Estimated by a model fitted to DFT

wurtzite ZnO, C_Zn-Ga_Zn pair / estimated HSE06 / binding energy of the neutral pair: 0.28 eV
cubic diamond (C), nearest-neighbor pair of a H_i interstitial and P at a C site / ML-predicted HSE06 / complex binding energy for total charge +2: -1.22 eV
β-Ga2O3, Sc-on-Ga substitution adjacent to P at a site normally held by O / estimated HSE06 / binding energy evaluated at the conduction band's bottom: -0.38 eV
monoclinic ZrO2, single Li atom replacing Zr immediately neighbouring W substituting for Zr / estimated HSE06 / binding energy for E_F pinned at the conduction band's bottom: -0.25 eV